Surrogate-model predictions

Q: What does surrogate r²SCAN+rVV10 give for bcc Na(111)/tetragonal Sr<sub>2</sub>Nb<sub>5</sub>O<sub>9</sub>(001)?
A: The work of separation is 1.23 J/m².

Task: estimate the surrogate r²SCAN+rVV10 result for orthorhombic Zr<sub>2</sub>Se(010)/α-Pa(101).
Answer: work of separation 3 J/m²